Estimates for ideal, clean interfaces

Q: What does estimated r²SCAN+rVV10 give for Cmc21 HfGeTe4(010) on Pm-3m Na3OCl(110)?
A: The work of separation is 0.4 J/m².

Q: What does estimated r²SCAN+rVV10 give for tetragonal TaAs(103) covered by tetragonal Ti2N(110)?
A: The work of separation is 3.3 J/m².

Q: What does estimated r²SCAN+rVV10 give for orthorhombic Ag2GeS3(100) covered by hexagonal TiSe(10-10) (remark: this method failed a lab check: work of separation)?
A: The work of separation is 1 J/m².

Task: estimate the estimated r²SCAN+rVV10 result for rhombohedral NiS(02-21) covered by cubic ScPt3(111).
Answer: work of separation 2.3 J/m²